Estimates, from a fitted model

For each compound: ML-estimated energy gap [eV]; ML-estimated highest phonon frequency [cm^-1]; ML-estimated Debye characteristic temperature [K]
ordered Mg0.5Zn0.5S: 4.22, 363, 350
Ag2Pd0.98Pt0.02O2: 0.21, 510, 190
EuFe2YO6: 1.79, 659, 480
Al0.512In0.13Ga0.23Fe0.128N: 2.92, 806, 640
Sr2MnOsO6: 0.57, 723, 370
AsOBr: 3.47, 701, 170
RbSnI2.21Br0.79: 1.54, 113, 120
CdAs2S6: 2.31, 435, 220
Mg0.98Ca0.02TiO3 (P4mm): 3.77, 742, 690
iridium monosulfide (IrS): 0.82, 402, 280
Sr2As2S3O2: 2.66, 787, 250
SrCdSnS4: 2.63, 364, 230
CsSF (C2/m): 2.77, 575, 150
Ca2.7Sr0.3BiP3O12: 4.12, 1083, 430
YAl3C3: 1.23, 784, 750
BiSBr0.87Cl0.13 (Pnma): 1.89, 297, 150
Na0.16K1.84In3CuSe6: 1.63, 252, 180
Na4Be(SnSe3)2: 2.00, 472, 200
KCeZnTe3: 1.72, 202, 150
Li2Zr0.92Hf0.08TeO6: 4.06, 824, 570
CsBiAs2O7: 3.39, 915, 270
LiIn(GeO3)2 (C2/c): 4.50, 904, 450
BiSCl0.72I0.28: 1.73, 310, 150
EuCdGeO0.04S3.96: 2.54, 415, 240
CoSnN2: 0.88, 724, 450
Cl3RbSn: 3.45, 196, 160
KNaNdTaO5: 4.59, 792, 360
Sr3V1.98Ti0.02O8: 3.68, 914, 390
NdGaH6: 2.76, 1803, 400
Ga1.5Cu0.29Se2.71: 1.79, 271, 250
BeGa2S4: 3.83, 514, 380
Cd0.66Hg0.34Se: 0.87, 198, 170